| compound | space group | method | result |
|---|---|---|---|
| CuSc4Mg(111) slab | No. 65 | ML-DFT-r2SCAN | adsorption energy of CH3 by r2SCAN -0.4 eV |
| TaPrSrBaO6(1-12) slab | No. 2 | an ML model of the study of adsorption in HSE06 (starting from r2SCAN's structures) | adsorption energy of CO by HSE06 -0.7 eV |